Values estimated by a neural network for possibly hypothetical materials (not first-principles results).

ML-r2SCAN with HSE06 band edges predicts that Ga on the Y site in YF3 (yttrium(III) fluoride) in Pnma, #62 (at the chemical potential limit most favorable to the defect) (remark: further charges may be stable) has a formation energy (E_F = E_g/2) of 1.1 eV.
ML-HSE06 with spin–orbit coupling gives Hg0.5Zn0.0625Cd0.4375Se0.4375Te0.5625/AlAs0.125Sb0.875 on Hg0.6875Cd0.3125Se(001) (remark: this method failed a lab check) a conduction-band edge of AlAs0.125Sb0.875 above that of Hg0.5Zn0.0625Cd0.4375Se0.4375Te0.5625 of 1.2 eV.